Output of a DFT surrogate for materials that may not exist.

ML-r2SCAN meta-GGA predicts that the TiHf₂Ca₆Si₃N₁₂ (112̄) surface in C2/m (from the bulk band edges) has an ionization energy of 3.65 eV.

ML-HSE06 hybrid DFT gives the K₄Mo₂O₆S₂·3H₂O (110) surface in C2/c (from the bulk band edges) an ionization energy of 6.64 eV.